Rough figures, taken from calculations and perturbed at random.

[approximate r2SCAN+rVV10 with HSE06 band edges] The valence band lineup (BiTaO₄ measured from InGaN₂) for Pnna BiTaO4(010) on Pmc21 InGaN2(010) [wurtzite (10-10)] is -1.10 eV.
In this work, the trap level E_t − E_v (−/2−) for the Ga–Cl complex (Ga_Si–Cl_C) in 4H-SiC at the approximate HSE06 level is about 3.52 eV.
The table lists the approximate HSE06 with spin–orbit coupling segregation energy ΔE_seg vs. bulk for Se for Ge in plane 4 (site 5, with 2 Ge and 2 Si as neighbours) at a contact of amorphous Ti0.50(Si,Ge)0.50 on Si0.5Ge0.5, wide sample 4 as about -1.4 eV.
Note on interstitial Fe diffusion in β-Ga₂O₃ (charge state +2, unpaired electrons: 4): upper limit on E_mig for (2 0 1̄) in-plane diffusion with approximate r2SCAN is about 1.01 eV.
The approximate PBE0 value of the trap level E_t − E_v (+/0) for the Nb–In complex (Nb_Sn–In_Sn) in cassiterite (SnO₂) is about 0.97 eV.
With exchange and correlation described by approximate HSE06, the solute energy measured from the principal interface site (substitutional for Ge, third Si₀.₂₅Ge₀.₇₅ atomic plane) for substitutional Se on Ge or Si sites at the Ge/Si₀.₂₅Ge₀.₇₅(001) interface (1.59×10¹⁴ per cm²) (remark: the alloy is an ordered stand-in) is about -0.01 eV.
According to approximate HSE06, the trap depth E_c − E_t (0/−) for the H–Ag complex (Hᵢ–Ag_Si) in c-Si equals about 0.58 eV.
Going by approximate r2SCAN with HSE06 band edges, the Schottky barrier to the conduction band for the ZnO(0001)–Sn₄As₃ interface (remark: this method failed its lab check) should be about -0.27 eV.
For the Ru (112̄4) grain boundary (structure 2) with S at interstitial site 2, the grain boundary segregation energy per defect expected from approximate r2SCAN is about -2.35 eV.
The approximate r2SCAN value of the 3D migration barrier for interstitial B diffusion in diamond-cubic Ge (charge state +1) is about 0.03 eV.
Approximate HSE06 predicts the bulk-to-interface segregation energy ΔE_seg (In₀.₅Al₀.₅P bulk reference) for substitutional Sb on the P site at the In₀.₅Al₀.₅P/In₀.₅Ga₀.₅P(001) interface (1.55×10¹⁴ per cm²) to be -0.1 eV.
Next is a substitutional Be impurity (Ge or Si site) at the Ge-on-Si(110) interface (1.59×10¹⁴ per cm²), where approximate r2SCAN puts the interfacial segregation energy (Ge bulk reference) at about 0.15 eV.
Approximate HSE06 with spin–orbit coupling conduction band lineup (AlAs₀.₅₆₂₅Sb₀.₄₃₇₅ measured from InP) for InP/AlAs0.5625Sb0.4375 on InP(110): 0.82 eV.
Using approximate r2SCAN, we find that the 3D migration barrier for interstitial Zr diffusion in zinc-blende GaSb (charge state +1, unpaired electrons: 3) (remark: If the spin changes on the way, to 1 unpaired electrons, the barrier in r2SCAN could be as low as 1.47 eV) is 2.3 eV.
